1. Hf3Tl/Al2O3: ML-DFT-r2SCAN (remark: a learned potential made the glass) unrelaxed work of separation 1.95 J/m²
2. Ba3Pd on amorphous HfSiO4: ML-DFT-r2SCAN (remark: a learned potential made the glass) unrelaxed work of separation 2.29 J/m²
3. Hf3Ru/Al2O3: ML-DFT-r2SCAN (remark: a learned potential made the glass) unrelaxed work of separation 3.48 J/m²
4. Ti3Zr/ZrO2, interfacial oxygen 4.5 nm⁻²: ML-DFT-r2SCAN (remark: a learned potential made the glass) unrelaxed work of separation 4.08 J/m²
5. Ru3Ca/SiO2: ML-DFT-r2SCAN (remark: a learned potential made the glass) unrelaxed work of separation 1.84 J/m²
6. crystalline Ir3ZrC4/HfSiO4: ML-DFT-r2SCAN (remark: a learned potential made the glass) unrelaxed work of separation 1.27 J/m²
7. largely disordered PbZn on amorphous Al2O3 with 7 O/nm² between them: ML-DFT-r2SCAN (remark: a learned potential made the glass) unrelaxed work of separation 2.62 J/m²
8. RuGa/ZrO2: ML-DFT-r2SCAN (remark: a learned potential made the glass) unrelaxed work of separation 1.18 J/m²
9. Os3Nb on amorphous Al2O3 with 4.5 O/nm² between them: ML-DFT-r2SCAN (remark: a learned potential made the glass) unrelaxed work of separation 2.19 J/m²
10. Zr3W/SiO2: ML-DFT-r2SCAN (remark: a learned potential made the glass) unrelaxed work of separation 3.02 J/m²
11. crystalline Nb3TiN4/HfO2: ML-DFT-r2SCAN (remark: a learned potential made the glass) unrelaxed work of separation 1.95 J/m²
12. V3Ir on amorphous Al2O3: ML-DFT-r2SCAN (remark: a learned potential made the glass) unrelaxed work of separation 2.72 J/m²
13. Tl/HfSiO4: ML-DFT-r2SCAN (remark: a learned potential made the glass) unrelaxed work of separation 0.23 J/m²
14. Ni3Ag on amorphous Al2O3: ML-DFT-r2SCAN (remark: a learned potential made the glass) unrelaxed work of separation 0.88 J/m²
15. crystalline CuRh/ZrO2: ML-DFT-r2SCAN (remark: a learned potential made the glass) unrelaxed work of separation 1.26 J/m²
16. NbTc/ZrO2, interfacial oxygen 4.5 nm⁻²: ML-DFT-r2SCAN (remark: a learned potential made the glass) unrelaxed work of separation 3.39 J/m²
17. crystalline W3Zn/HfO2: ML-DFT-r2SCAN (remark: a learned potential made the glass) unrelaxed work of separation 2.78 J/m²
18. Nb3In/Al2O3: ML-DFT-r2SCAN (remark: a learned potential made the glass) unrelaxed work of separation 1.11 J/m²
19. W3Ta/ZrO2, interfacial oxygen 2 nm⁻²: ML-DFT-r2SCAN (remark: a learned potential made the glass) unrelaxed work of separation 3.54 J/m²
20. Au3Pt on amorphous ZrO2: ML-DFT-r2SCAN (remark: a learned potential made the glass) unrelaxed work of separation 0.69 J/m²
21. Tc3Zr on amorphous ZrO2: ML-DFT-r2SCAN (remark: a learned potential made the glass) unrelaxed work of separation 3.40 J/m²
22. Y3C/ZrO2: ML-DFT-r2SCAN (remark: a learned potential made the glass) unrelaxed work of separation 4.50 J/m²
23. Al3Ga on amorphous ZrO2 with 7 O/nm² between them: ML-DFT-r2SCAN (remark: a learned potential made the glass) unrelaxed work of separation 3.63 J/m²
24. AlCu/HfO2: ML-DFT-r2SCAN (remark: a learned potential made the glass) unrelaxed work of separation 1.90 J/m²